Machine-learning estimates, not calculations

## tetragonal zirconium(IV) oxide, La diffusing interstitially, q = +3
ML-estimated DFT (r2SCAN) results
migration barrier: 2.31 eV

## wurtzite beryllium monoxide, Ta diffusing interstitially, q = +3
ML-predicted DFT (r2SCAN) results
migration barrier: 2.03 eV